Machine-learning estimates, not calculations

Within surrogate r²SCAN+rVV10, the cubic ScSb (100)/α-Ge3N4 (10-10) interface (remark: this method failed a lab check: work of separation) is found to have a work of separation of 2.14 J/m².
Within surrogate r²SCAN+rVV10, I4/mmm In(110) on Pm-3m Ni3Si(110) is found to have a work of separation of 3.2 J/m².
the orthorhombic Y3Ge5 (011)/α-Ga (111) interface was studied in surrogate r²SCAN+rVV10, where its work of separation equals 1.51 J/m².
Within surrogate r²SCAN+rVV10, Fm-3m Pd(111) on P-62m Pd2Si(11-21) is found to have a work of separation of 3.89 J/m².
Within surrogate r²SCAN+rVV10, P-3m1 Sb2Te(0001) on P63/mmc TaS2(0001) is found to have a work of separation of 0.43 J/m².
the cubic MgTe2 (100)/rock-salt CdO (100) interface was studied in surrogate r²SCAN+rVV10, where its work of separation equals 0.43 J/m².
the CrB-type NiB (111)/tetragonal CuGaS2 (101) interface was studied in surrogate r²SCAN+rVV10 (remark: this method failed a lab check: work of separation), where its work of separation equals 1.04 J/m².
the cubic ErSb (100)/tetragonal AgAlSe2 (101) interface was studied in surrogate r²SCAN+rVV10 (remark: this method failed a lab check: work of separation), where its work of separation equals 0.83 J/m².
Within surrogate r²SCAN+rVV10, the hexagonal Pt2Ge (11-21)/α-BiNbO4 (100) interface (remark: this method failed a lab check: work of separation) is found to have a work of separation of 1.13 J/m².